Estimated by a model fitted to DFT

Within ML-predicted HSE06, the (Be(Hf)–Al(Hf)) defect complex in HfO2 in Pca21 (remark: shallow levels aren't counted) is found to have a transition level above valence band (+1/0) of 0.84 eV.
Within ML-predicted HSE06, the (Vac(O)–S(O)) defect complex in rutile O2Sn in P42/mnm (remark: shallow levels aren't counted) is found to have a transition level above valence band (+6/+4) of 0.17 eV.
Within estimated HSE06, Al on Si's site next to interstitial Li in alpha-quartz SiO2 in P3221 (remark: shallow levels aren't counted) is found to have a transition level above valence band (0/-2) of 7.54 eV.
Within ML-estimated HSE06, the (Na(i)–Vac(O)) defect complex in sapphire (Al2O3) (remark: shallow levels aren't counted) is found to have a transition level above valence band (-1/-3) of 8.02 eV.
The (La(Y)–Ca(Y)) defect complex in bixbyite O3Y2 was studied in ML-predicted HSE06 (remark: shallow levels aren't counted), where its transition level above valence band (+1/0) equals 0.54 eV.
Within estimated HSE06, the (As(Si)–Ag(C)) defect complex in 4H-CSi (remark: shallow levels aren't counted) is found to have a transition level above valence band (0/-1) of 1.7 eV.
The (Lu(Si)–Al(Si)) defect complex in beta-N4Si3 was studied in surrogate HSE06 (remark: shallow levels aren't counted), where its transition level above valence band (-1/-2) equals 1.76 eV.
A vanadium interstitial next to a Ni interstitial in Si-I was studied in estimated HSE06 (remark: shallow levels aren't counted), where its transition level above valence band (+2/+1) equals 0.29 eV.
The (Zr(Al)–Fe(Al)) defect complex in wurtzite AlN in P63mc was studied in ML-predicted HSE06 (remark: shallow levels aren't counted), where its transition level above valence band (0/-1) equals 4.84 eV.
Sb on In's site next to interstitial Be in bixbyite In2O3 in Ia-3 was studied in ML-HSE06 (remark: shallow levels aren't counted), where its transition level above valence band (+4/+3) equals 2.23 eV.
C on P's site next to F on P's site in zinc-blende InP in F-43m was studied in surrogate HSE06 (remark: shallow levels aren't counted), where its transition level above valence band (+1/0) equals 1.21 eV.
The (F(i)–S(O)) defect complex in rutile GeO2 in P42/mnm was studied in ML-predicted HSE06 (remark: shallow levels aren't counted), where its transition level above valence band (+1/-1) equals 1.72 eV.
Within ML-estimated HSE06, the (Cu(i)–Vac(Ga)) defect complex in hexagonal GaN (remark: shallow levels aren't counted) is found to have a transition level above valence band (0/-1) of 1.47 eV.
F on O's site next to interstitial Mn in hexagonal La2O3 in P-3m1 was studied in surrogate HSE06 (remark: shallow levels aren't counted), where its transition level above valence band (+3/+2) equals 2.55 eV.
Within surrogate HSE06, the (Fe(i)–Re(C)) defect complex in C in Fd-3m (remark: shallow levels aren't counted) is found to have a transition level above valence band (+1/0) of 3.48 eV.
Within ML-predicted HSE06, the (Ni(i)–B(Ga)) defect complex in monoclinic Ga2O3 (remark: shallow levels aren't counted) is found to have a transition level above valence band (+2/+1) of 2.58 eV.
Within estimated HSE06, the (Ti(Si)–Ga(O)) defect complex in hafnon (HfO4Si) (remark: shallow levels aren't counted) is found to have a transition level above valence band (-1/-2) of 5.13 eV.
Within ML-HSE06, the (Sn(Sc)–Hf(Sc)) defect complex in bixbyite O3Sc2 (remark: shallow levels aren't counted) is found to have a transition level above valence band (0/-2) of 5.39 eV.
The (Ru(Si)–Au(Ge)) defect complex in zincblende Si0.5Ge0.5 (ordered alloy) was studied in estimated HSE06 (remark: shallow levels aren't counted), where its transition level above valence band (0/-1) equals 0.68 eV.
Ag on La's site next to a vacancy of La in rhombohedral LaAlO3 in R-3c was studied in ML-estimated HSE06 (remark: shallow levels aren't counted), where its transition level above valence band (-1/-2) equals 0.76 eV.
Within ML-HSE06, In on Zr's site next to Nb on Zr's site in monoclinic ZrO2 in P21/c (remark: shallow levels aren't counted) is found to have a transition level above valence band (+1/0) of 0.41 eV.
Within ML-estimated HSE06, the (F(i)–Vac(In)) defect complex in CuAu-type In0.5Ga0.5As (ordered alloy) (remark: shallow levels aren't counted) is found to have a transition level above valence band (-1/-2) of 0.56 eV.
The (W(In)–Ba(In)) defect complex in GaInO4Zn in P2/m (ordered alloy) was studied in estimated HSE06 (remark: shallow levels aren't counted), where its transition level above valence band (+2/+1) equals 2.43 eV.
Within surrogate HSE06, O on Te's site next to a vacancy of Cd in zinc-blende CdTe in F-43m (remark: shallow levels aren't counted) is found to have a transition level above valence band (0/-2) of 0.6 eV.
The (Sb(Mg)–Nb(Mg)) defect complex in rocksalt MgO was studied in ML-predicted HSE06 (remark: shallow levels aren't counted), where its transition level above valence band (+3/+2) equals 3.23 eV.
Zn on W's site next to interstitial Li in 2H-WS2 in P63/mmc was studied in ML-estimated HSE06 (remark: shallow levels aren't counted), where its transition level above valence band (0/-1) equals 0.12 eV.
The (Ge(B)–F(N)) defect complex in c-BN was studied in estimated HSE06 (remark: shallow levels aren't counted), where its transition level above valence band (-2/-3) equals 5.74 eV.
The (Be(i)–As(P)) defect complex in cubic GaP was studied in estimated HSE06 (remark: shallow levels aren't counted), where its transition level above valence band (+2/0) equals 1.17 eV.
Within ML-HSE06, the (F(i)–Re(Ga)) defect complex in zincblende AsGa (remark: shallow levels aren't counted) is found to have a transition level above valence band (0/-1) of 0.9 eV.
Within ML-HSE06, the (Vac(Zn)–Fe(Zn)) defect complex in wurtzite OZn in P63mc (remark: shallow levels aren't counted) is found to have a transition level above valence band (+1/0) of 0.35 eV.
The (Fe(i)–O(Ge)) defect complex in alpha-Ge was studied in ML-HSE06 (remark: shallow levels aren't counted), where its transition level above valence band (+1/0) equals 0.24 eV.
Within estimated HSE06, the (Fe(i)–C(O)) defect complex in ordered Hf0.5Zr0.5O2 in Pc (ordered alloy) (remark: shallow levels aren't counted) is found to have a transition level above valence band (-2/-4) of 5.54 eV.